Machine-learning estimates, not calculations

Within ML-r2SCAN+rVV10, the PdCoO₂(011̄2) [R3̄m]/Ag₂F(101̄0) [P3̄m1] interface is found to have an interfacial work of separation of 1.41 J m⁻².
Ir(001) on a Mo-terminated cubic perovskite-type SrMoO₃(001) substrate was studied in ML-r2SCAN+rVV10 (remark: this method has passed no lab check, and failed one on pairs that react), where its interfacial work of separation equals 3.17 J m⁻².
Within ML-r2SCAN+rVV10, the Cr₃C₂(100) [Pnma]/Y₂BiO₂(001) [I4/mmm] interface is found to have an interfacial work of separation of 2.74 J m⁻².
Ce(111) on a rock salt-type VN(110) substrate was studied in ML-r2SCAN+rVV10 (remark: this method has passed no lab check, and failed one on pairs that react), where its interfacial work of separation equals 3.81 J m⁻².
Within ML-r2SCAN+rVV10, the KF(100) [Fm3̄m]/InPO₄(011) [Cmcm] interface is found to have an interfacial work of separation of 0.55 J m⁻².
Within ML-r2SCAN+rVV10, the LaZn₅(112̄1) [P6/mmm]/Pt₂Ge₃(201) [Pnma] interface is found to have an interfacial work of separation of 2.37 J m⁻².
the AlTi₄N₃(0001) [P6₃/mmc]/TbHg(111) [Pm3̄m] interface was studied in ML-r2SCAN+rVV10, where its interfacial work of separation equals 3.13 J m⁻².
AgMg(110) on LaInO3(100) (orthorhombic perovskite structure) was studied in ML-r2SCAN+rVV10 (remark: this method failed a lab check: a work of adhesion's change between two substrates), where its interfacial work of separation equals 1.64 J m⁻².
the Nb₃Sn(100) [Pm3̄n]/Nb(110) [Im3̄m] interface was studied in ML-r2SCAN+rVV10, where its interfacial work of separation equals 3.99 J m⁻².
Al(001) on a SiO₂(101) (α-cristobalite type) substrate was studied in ML-r2SCAN+rVV10 (remark: this method failed a lab check: a work of adhesion's change between two substrates), where its interfacial work of separation equals 0.2 J m⁻².
P-3m1 Ta2C(10-10) on P-421m BaS3(100) was studied in ML-r2SCAN+rVV10 (remark: this method failed a lab check: work of separation), where its interfacial work of separation equals 4.53 J m⁻².
Within ML-r2SCAN+rVV10, P63/mcm Sc5Ge3(10-10) on I4/mmm BaO2(001) (remark: this method failed a lab check: work of separation) is found to have an interfacial work of separation of 5.77 J m⁻².
Within ML-r2SCAN+rVV10, the FeB(110) [Pnma]/InP(100) [F4̄3m] interface (remark: this method failed a lab check: work of separation) is found to have an interfacial work of separation of 1.85 J m⁻².
the Rh(100) [Fm3̄m]/LiZnN(110) [F4̄3m] interface was studied in ML-r2SCAN+rVV10 (remark: this method failed a lab check: work of separation), where its interfacial work of separation equals 2.67 J m⁻².
I41/amd TiO2(112) on P-3m1 CaI2(0001) was studied in ML-r2SCAN+rVV10, where its interfacial work of separation equals 0.21 J m⁻².
Within ML-r2SCAN+rVV10, Rh(001) on a FeSi-type RhSi(110) substrate (remark: this method has passed no lab check, and failed one on pairs that react) is found to have an interfacial work of separation of 4.35 J m⁻².
the CoGe₂(111) [Cmce]/MgPd(111) [Pm3̄m] interface was studied in ML-r2SCAN+rVV10, where its interfacial work of separation equals 2.44 J m⁻².
Within ML-r2SCAN+rVV10, the Sn(110) [I4₁/amd]/RbLuO₂(0001) [R3̄m] interface (remark: this method failed a lab check: work of separation) is found to have an interfacial work of separation of 0.38 J m⁻².
the FeB(001) [Pnma]/GaAs(100) [F4̄3m] interface was studied in ML-r2SCAN+rVV10 (remark: this method failed a lab check: work of separation), where its interfacial work of separation equals 1.99 J m⁻².
Within ML-r2SCAN+rVV10, the Mo₂N(001) [I4₁/amd]/Fe₃Si(110) [Fm3̄m] interface is found to have an interfacial work of separation of 3.71 J m⁻².
the NbP(101) [I4₁md]/PdHg(101) [P4/mmm] interface was studied in ML-r2SCAN+rVV10, where its interfacial work of separation equals 2.31 J m⁻².
the Bi₂SiO₅(110) [Cmc2₁]/CaZnF₄(001) [I4₁/a] interface was studied in ML-r2SCAN+rVV10, where its interfacial work of separation equals 0.62 J m⁻².
the WC(112̄0) [P6̄m2]/AlInAs₂(112) [P4̄m2] [zincblende (110)] interface was studied in ML-r2SCAN+rVV10 (remark: this method failed a lab check: work of separation), where its interfacial work of separation equals 2.06 J m⁻².
Within ML-r2SCAN+rVV10, P-3m1 BaMg2Bi2(0001) on R-3c CaCO3(10-14) is found to have an interfacial work of separation of 0.96 J m⁻².